Estimated by a model fitted to DFT

[ML-estimated HSE] 4H-SiC, (Ag(Si)–C(Si)) defect complex (remark: shallow levels aren't counted): (−1/0) thermodynamic transition level above the valence band edge = 1.02 eV
[ML-r²SCAN] θ-Al₂O₃, Va(O)-mediated As(O) diffusion, q = +1: migration barrier = 2.86 eV